# Values estimated by a neural network for real and hypothetical materials (not calculations)

Formula & Symmetry & Case & Theory & Remark & Result \\
\hline
Y & P63/mmc & single manganese impurity atom & ML-r²SCAN & - & heat of solution from its element 0.57 eV \\
Ca2MgCuBi3 & P-1 & - & ML-HSE06 & - & estimated band gap 0.00 eV \\
In9Sn4BiP12 & R3 & - & ML-r²SCAN & - & estimated band gap 0.45 eV \\
GaAs0.375P0.625/Al0.75Ga0.25As on AlAs0.4375P0.5625(001) & - & - & ML-HSE06+SOC & this method failed a lab check & hole barrier from the first layer into the second 0.09 eV \\
Sc2KO2 & I4/mmm & - & ML-r²SCAN & - & shear modulus 15.6 GPa \\
KLi2PO4 & Pmn21 & - & ML-r²SCAN & without LO-TO splitting & highest zone-center phonon 1080 cm-1 \\
ScCuAgGa & F-43m & - & ML-r²SCAN & - & formation energy -0.31 eV/atom \\
Sr5La3Se8 & R-3m & - & ML-r²SCAN & - & estimated band gap 0.00 eV \\
Tl4Cu4Sb3TeSe5 & I4mm & - & ML-r2SCAN+rVV10 & - & plasma frequency 2.82 eV \\
Br18H16S2 & P21/c & - & ML-r²SCAN & - & formation energy -0.21 eV/atom \\
SrLa3AlSe4 & Pmmn & - & ML-HSE06 & - & estimated band gap 0.00 eV \\
interface between Hf3Rh5 and ZnS(110) & - & - & ML-r2SCAN with HSE06 band edges & this method failed a lab check & electron barrier 1.19 eV \\